Machine-learning estimates, not calculations

compound & symmetry & case & method & remark & result \\
\hline
α-quartz SiO$_{2}$ & - & C$_{\mathrm{i}}$–Na$_{\mathrm{i}}$ pair & ML-HSE06 & shallow levels aren't counted & acceptor ionization energy (-1/0) 4.47 eV \\
α-Al2O3 & R-3c & Be on Al's site next to P on Al's site & ML-estimated HSE06 & shallow levels aren't counted & transition level ε(+1/+2) measured from the VBM 0.39 eV \\
hafnium oxide (HfO$_{2}$) & Pca2$_{1}$, orthorhombic & S$_{\mathrm{O}}$–Cr$_{\mathrm{i}}$ pair & ML-HSE06 & shallow levels aren't counted & transition level ε(0/+1) measured from the VBM 3.74 eV \\
diamond cubic Si & - & La$_{\mathrm{Si}}$–Se$_{\mathrm{Si}}$ pair & estimated HSE06 & shallow levels aren't counted & acceptor ionization energy (-1/0) 1.1 eV \\
3C-SiC & - & Be$_{\mathrm{C}}$–Ge$_{\mathrm{C}}$ pair & ML-HSE06 & shallow levels aren't counted & transition level ε(0/+1) measured from the VBM 0.59 eV \\
ordered Hf$_{0.5}$Zr$_{0.5}$O$_{2}$ & Pc, monoclinic & C$_{\mathrm{Hf}}$–Ti$_{\mathrm{Hf}}$ pair, ordered alloy phase & surrogate HSE06 & shallow levels aren't counted & transition level ε(-3/-1) measured from the VBM 4.39 eV \\
Si2N2O & Cmc21 & K on Si's site next to Y on Si's site & ML-estimated HSE06 & shallow levels aren't counted & transition level ε(0/+1) measured from the VBM 1.04 eV \\
hexagonal GaN & - & In$_{\mathrm{Ga}}$–Cu$_{\mathrm{i}}$ pair & surrogate HSE06 & shallow levels aren't counted & transition level ε(-1/+1) measured from the VBM 3.11 eV \\
wurtzite AlN & P63mc & Br on N's site next to interstitial Fe & ML-predicted HSE06 & shallow levels aren't counted & transition level ε(+2/+3) measured from the VBM 2.02 eV \\
monoclinic ZrO2 & P21/c & Al on Zr's site next to Ni on Zr's site & ML-estimated HSE06 & shallow levels aren't counted & transition level ε(0/+1) measured from the VBM 0.66 eV \\
alpha-quartz GeO2 & P3121 & Cd on Ge's site next to Si on Ge's site & ML-HSE06 & shallow levels aren't counted & acceptor ionization energy (-1/0) 1.98 eV \\
bixbyite In2O3 & Ia-3 & interstitial C next to interstitial Li & estimated HSE06 & shallow levels aren't counted & transition level ε(+1/+3) measured from the VBM 2 eV \\